Learned estimates of DFT results for materials that may not exist

With ML-r2SCAN, without spin-orbit coupling, over all directions, we obtain for Sc9Al3Sb20O48 in I-42d an electron effective mass of 1.7 m_e. With ML-r2SCAN+rVV10, we obtain for K₃RhO₃ in Cmcm, no. 63 an electron effective mass of 9 m_e. Calculations on Rb₂InPuBr₄ in P2/m, no. 10 with ML-r2SCAN+rVV10 yield an electron effective mass of 21 m_e. With ML-r²SCAN, we obtain for Rb₂PdF₄ in Cm, no. 8 an electron effective mass of 5 m_e. Calculations on C₂₂H₁₈CoN₂O₁₀ in P1̄, no. 2 with ML-r2SCAN+rVV10 yield an electron effective mass of 6 m_e. Calculations on Ca₂CdO₂BrCl in Cm, no. 8 with ML-r2SCAN+rVV10 yield an electron effective mass of 0.4 m_e. With ML-r²SCAN, we obtain for Ce₂Sn₃H₄S₇ in C2/m, no. 12 an electron effective mass of 2.4 m_e. Calculations on YScBr₇N in Cc, no. 9 with ML-r2SCAN+U+rVV10 yield an electron effective mass of 9 m_e. Calculations on Cs3SrPb2Cl9 in P-3m1 with ML-r2SCAN+rVV10 yield an electron effective mass of 0.6 m_e. Calculations on Na₇Li₂TlBr₁₀ in P4mm, no. 99 with ML-r2SCAN+rVV10 yield an electron effective mass of 0.7 m_e. With ML-r²SCAN, we obtain for Nd₂(SO₄)₃ in C2/c, no. 15 an electron effective mass of 4 m_e. With ML-r2SCAN+rVV10, we obtain for C₁₃H₁₄Br₂ in P1̄, no. 2 an electron effective mass of 4 m_e.